Estimates, from a fitted model

For each compound: ML-estimated ionization potential [electron volts]; ML-estimated bulk modulus [GPa]; ML-estimated thermal conductivity λ [W m⁻¹ K⁻¹]
KZn4S3 (P4/mmm) is 4.79 42 1.36
CsBaDyMg5S8 is 5.28 44 1.26
Ga2.085Sr0.3S2.7 (Fd-3m) is 6.40 44 1.66
Rb0.08Tl1.92S3 is 5.19 23 0.57
Ga3HS5 is 7.05 32 2.71
Ag3BiS3 is 5.38 32 0.284
ordered Zn0.5Cd0.5C2O2N2 is 7.83 33 2.37
Cd0.2Sr0.8S is 5.52 57 2.26